# Learned estimates of DFT results for materials that may not exist

## Ag4Cr3BaAs2P2 in R-3m, No. 166
ML-DFT (r2SCAN) results
bulk elastic modulus: 73 GPa

## 50.5La2O3–36.4Nb2O5–13.1SiO2 glass (mol%)
ML-DFT (r2SCAN) results
remark: a learned potential made the glass
static relative permittivity: 22

## ScPt6Cu in P4/mmm, (001) surface
ML-DFT (r2SCAN) results
surface energy σ: 1.9 J m-2

## Mo(110) on NaTaO3(001) (orthorhombic perovskite structure)
ML-r²SCAN+rVV10 with HSE06 band edges results
n-type Schottky barrier: 0.1 eV

## a-SiO2 with a VTa overlayer
ML-DFT (r2SCAN) results
remark: a learned potential made the glass
W_sep (unrelaxed): 2.6 J m-2

## Na2CsAs in Pmmn, No. 59
ML-hybrid DFT (HSE06) results
estimated energy gap: 0.7 eV

## LaScO3/KTaO3 on SrTiO3(001)
an ML model of a dielectric-dependent hybrid with spin–orbit coupling results
remark: this method failed a lab check
conduction band offset of KTaO3 with respect to LaScO3: -2.7 eV

## Cr4MoW3 in P4/mmm, No. 123
ML-DFT (r2SCAN) results
plasma energy: 5.3 eV

## Y6Zn2Ca in P4/mmm, No. 123
ML-DFT (r2SCAN) results
modulus of elasticity in shear: 28 GPa

## Sb26Ge20Te54 glass
ML-r²SCAN+D3 results
remark: a learned potential made the glass
E_form: 0.0 eV/atom

## RuMgLa in C2/m, No. 12
ML-DFT (r2SCAN) results
estimated energy gap: 0.0 eV

## Ga2S3 in Pnma, No. 62, S(i) migration, path: the easiest
ML-r²SCAN+rVV10 on a learned potential's paths results
activation energy for migration: 0.6 eV

## YPdAu2 in Fmmm, neutral Au vacancy, Au-rich
ML-DFT (r2SCAN) results
defect formation enthalpy ΔHf: 1.1 eV

## Cu3SiTe4 in I-42m
ML-PBEsol with spin–orbit coupling results
room-temperature resistivity: 35 micro-ohm cm

## monolayer MoSe2 on NbSe2
ML-r²SCAN+rVV10 results
Wad (unrelaxed): 0.3 J m-2

## SnCdAg2S4 in C2, No. 5
ML-r²SCAN+rVV10 results
ΔHf: -0.4 eV/atom

## Ga2MnZnO6 in R3, No. 146
ML-DFT (r2SCAN) results
modulus of elasticity in shear: 85 GPa

## Cs2GeTe4 in Pnma, No. 62
ML-DFT (r2SCAN) results
hole effective mass: 0.9 m₀

## 58.2Al2O3–36.1ZnO–5.7La2O3 glass (mol%)
ML-r²SCAN with HSE06's shift results
remark: a learned potential made the glass; this method failed a lab check
estimated optical gap E_opt from Tauc extrapolation: 5.0 eV

## amorphous Sr89Mo7Ca4 oxide
ML-DFT (r2SCAN) results
remark: a learned potential made the glass
static relative permittivity: 14

## (0001) ZnCd2HgO4 surface in P3m1, No. 156
ML-DFT (r2SCAN) results
E_vac − EF: 5.5 eV

## NpYO4 in P2_13, No. 198
ML-r²SCANh results
high-frequency dielectric constant: 4.8

## amorphous Ag13Sb87
ML-r²SCAN+rVV10 results
remark: a learned potential made the glass
E_form: 0.1 eV/atom

## 52.5GeO2–38.3ZnO–9.3Bi2O3 glass (mol%)
ML-DFT (r2SCAN) results
remark: a learned potential made the glass
static relative permittivity: 12